Throughout this document, values are a machine-learned model's estimates of what the named functional would produce, not calculations or measurements. Some random noise has been added.

For YSi (CrB type) on Ge(110) with an interstitial Fe atom at the interface (remark: an idealized interface), we find the ML-estimated r²SCAN minimum segregation energy (interface minus semiconductor interior, at the most favourable site) to be about -2.73 eV.
In the ML-estimated r²SCAN+rVV10 description of an overlayer of CoAl(110) on LiAlO<sub>2</sub>(100) (γ-LiAlO2 structure) with 4.2 atoms of C per square nanometre at the buried interface (remark: this method failed a lab check: a work of adhesion's change between two substrates), the relaxed interfacial work of separation is 0.7 J m⁻².
The ML-estimated HSE06 binding energy (positive if they attract) (between neutral defects) for the (Cr_Ge + Pt_Si) complex in zinc blende Si0.5Ge0.5 (long-range-ordered alloy) is 1.00 eV.
Density functional theory with ML-estimated HSE06 puts the trapping energy (energy released when the neutral cluster binds one more neutral interstitial) for Si containing a single Pt interstitial attached to the dopant-decorated vacancy N4V at 0.4 eV.
Checked the ML-estimated r²SCAN work of separation for the Al<sub>3</sub>Sc(111)/Ta<sub>2</sub>C(0001) (anti-CdI2 structure) stack with a sheet density of 3.7e14 S atoms per cm² between the layers (remark: not checked against measurements) and got 1.8 J m⁻².
What does ML-estimated r²SCAN give for the minimum segregation energy (interface minus semiconductor interior, at the most favourable site) of B occupying one Si site at the plane of contact between Ga and Si(110) (remark: an idealized interface)? -0.5 eV.
For a system consisting of Te at a site normally held by Ge at the Nb<sub>5</sub>Si<sub>3</sub>/Ge(100) interface (remark: an idealized interface), the ML-estimated r²SCAN best-site segregation energy is -2.5 eV.
The entry for the lanthanum-hafnium pair (La_Ge–Hf_Ge) in Ge (germanium) records the ML-estimated HSE06 binding energy (positive if they attract) (between neutral defects) as 2.23 eV.
Modelling the Ti_i defect at the interface that Si(100) forms with Al<sub>0.6</sub>Nd<sub>0.4</sub>O<sub>1.5</sub> (remark: an idealized interface; a learned potential made the glass) with ML-estimated r²SCAN, one finds that the dopant segregation energy (best interface site relative to the semiconductor interior, negative if the interface is preferred) is -1.42 eV.
System: interstitial Hf at the interface that Si(100) forms with SiN<sub>0.52</sub>O<sub>1.22</sub> (remark: an idealized interface; a learned potential made the glass); functional: ML-estimated r²SCAN; segregation energy per dopant atom: -1.13 eV.
The short answer is that the ML-estimated HSE06 complex binding energy for neutral pair from neutral constituents (isolated defects minus complex) for Fe on Ce's site next to interstitial Au in ceria (CeO2) (Fm-3m) is about 3.4 eV.
ML-estimated r²SCAN predicts the segregation energy (negative when the best interface site is more stable than a site inside the semiconductor) for one vanadium atom in an interstitial position at the junction of Sb (arsenic type) and SiGe(110) (remark: an idealized interface) to be -0.3 eV.
